Estimated by a model fitted to DFT

{"compound": "baddeleyite (zirconium(IV) oxide)", "system": "defect pair of Ga replacing O and Y replacing Zr", "method": "ML-predicted HSE06", "remark": "shallow levels aren't counted", "ε(−2/−3) − E_v [eV]": 4.34}
{"compound": "3C-carborundum", "system": "defect pair of Be replacing C and O replacing C", "method": "ML-estimated HSE06", "remark": "shallow levels aren't counted", "ε(+1/0) − E_v [eV]": 0.61}
{"compound": "anatase (titanium(IV) oxide)", "system": "defect pair of Ag replacing Ti and P replacing Ti", "method": "ML-estimated HSE06", "remark": "shallow levels aren't counted", "ε(0/−2) − E_v [eV]": 1.65}
{"compound": "ordered Hf0.5Zr0.5O2", "space_group": "Pc", "system": "defect pair of B replacing Zr and Y replacing Hf, an ordered alloy", "method": "ML-estimated HSE06", "remark": "shallow levels aren't counted", "ε(−2/−4) − E_v [eV]": 5.5}